Formula; Theory; Remark; Conduction band offset of In0.8125Al0.1875As with respect to MgS0.4375Se0.5625 [eV]
junction between MgSSe (Se content 56.25%) and InAlAs (In content 81.25%) on a (001) In0.125Ga0.875P substrate; ML-HSE06 + spin-orbit coupling; this method failed a lab check; -0.66